Surrogate-model predictions

At the estimated DFT-HSE06 level, Sr on Al's site next to interstitial Cr in θ-Al2O3 (C2/m) (remark: shallow levels aren't counted) shows a trap level Et − Ev (+2/+3) of 0.24 eV. According to estimated DFT-r2SCAN, Au migration by the interstitial mechanism in HfO2 (P21/c) (monoclinic, charge +2) has a migration barrier of 3.31 eV.